# Learned estimates of DFT results for possibly hypothetical materials

Compound  Space group  System  Theory  Remark  Result
Ba5BrCl5  C2/m  -  ML-r²SCAN+rVV10  -  formation energy -2.35 eV/atom
P63/mmc Zr(10-10) on I-42d AgInS2(101)  -  -  ML-r²SCAN+rVV10  this method failed a lab check  work of separation 3.29 J/m²
B0.9La0.1O1.5/monolayer WSe2  -  -  ML-r²SCAN with hybrid band edges  a learned potential made the glass; this method failed a lab check  electron barrier 2.68 eV
RaBi2Se6 (100)  I-43m  -  ML-r2SCAN meta-GGA  -  ionization energy 5.18 eV
amorphous aluminum hafnium oxide (Hf/(Al+Hf) = 0.17)  -  -  ML-r²SCAN with HSE06's shift  a learned potential made the glass; this method failed a lab check  estimated Tauc gap 5.94 eV
film of CoAl2O4(100) on Pb2O3(10-1)  -  -  ML-r²SCAN+rVV10 with HSE06 band edges  -  valence offset (film less substrate) -0.09 eV
HfZrV2H6  Amm2  -  ML-r2SCAN meta-GGA  -  bulk modulus 146 GPa
a-YSiSnGaOx (Y:Si:Sn:Ga = 42:25:17:16)  -  -  ML-r²SCAN+rVV10  a learned potential made the glass  formation energy -2.98 eV/atom
Ca2MnCr2Cu6O16  Pm  -  ML-r²SCAN+U  -  mean electron effective mass 3.5 m_e
amorphous Mo70Si22Y8 oxide  -  -  ML-r²SCAN with HSE06's shift  a learned potential made the glass; this method failed a lab check  estimated Tauc gap 4.08 eV
MgSc5Al7O19  P1  -  ML-HSE06 hybrid DFT  -  electronic permittivity 3.46
Zr2TiSe6  C2/m  -  ML-r²SCAN and r²SCAN+rVV10  -  static dielectric constant 76
a-Ga–As–Se–S (30 at.% Ga, 15 at.% As, 34 at.% Se and 21 at.% S)  -  -  ML-r²SCAN+D3  a learned potential made the glass  formation energy -0.45 eV/atom
SrAl2O(BO3)2  R-3c  300 K  ML-r2SCAN meta-GGA  -  isotopically pure lattice thermal conductivity 2.36 W/(m K)
double perovskite Ca2InNbO6 (001)  -  -  ML-r2SCAN meta-GGA  -  surface energy 1.26 J/m2
CaW3O9  Cmcm  -  ML-r2SCAN meta-GGA  -  plasma frequency 3.55 eV
Ta2NiS6 (2L)  -  -  ML-r²SCAN+rVV10  this method failed a lab check  work of separation 0.328 J/m²
MoBe3Pd3  P6_3/m  -  ML-r2SCAN meta-GGA  -  plasma frequency 3.08 eV
WS2(0001)/LiH(100) interface  -  -  ML-r²SCAN+rVV10  this method failed a lab check  work of separation 0.31 J/m²
a-Ge–As–Te (11 at.% Ge, 48 at.% As and 41 at.% Te)  -  -  an ML model of a learned potential  -  density 5.12 g/cm³
a-Si-Ba-B-O-N (cation ratio Si:Ba:B = 48:31:21, N/(N+O) = 0.27)  -  -  ML-r²SCAN+rVV10  a learned potential made the glass  Young's modulus 59 GPa
As2S3  P-1  tin substitutional on arsenic  ML-DD-RSH-CAM  further charges may be stable  transition level above valence band (+1/0) 0.57 eV
BaY2TiO6  Pnma  -  ML-GW (G0W0@r²SCAN)  -  estimated band gap 5.67 eV
Hf0.8Sc0.2O1.9/Ge7Sn  -  -  ML-r²SCAN with hybrid band edges  a learned potential made the glass; this method failed a lab check  electron barrier 3.12 eV
Cu14Ni7Pt2Se  R-3m  -  ML-r2SCAN meta-GGA  -  estimated band gap 0.00 eV
BaAuSn2  C2/c  -  ML-r2SCAN meta-GGA  -  shear modulus 22.5 GPa
BaIr2Fe(CO4)3 (110)  Imma  from the bulk band edges  ML-r²SCAN+U  -  ionization energy 5.34 eV
a-PSiZrOx (P:Si:Zr = 46:46:8)  -  -  ML-r²SCAN with HSE06's shift  a learned potential made the glass; this method failed a lab check  estimated Tauc gap 6.16 eV
SrMg(CO3)2  R-3m  -  ML-HSE06 hybrid DFT  -  estimated band gap 6.35 eV
NaMg2RhH8 (01-12)  P-3m1  from the bulk band edges  ML-r2SCAN meta-GGA  -  ionization energy 5.57 eV
amorphous gallium germanium oxide (Ge/(Ga+Ge) = 0.13)  -  -  ML-r²SCAN+rVV10  a learned potential made the glass  formation energy -1.96 eV/atom
Ni5Sn12  P4/mmm  -  ML-r2SCAN meta-GGA  -  bulk modulus 84 GPa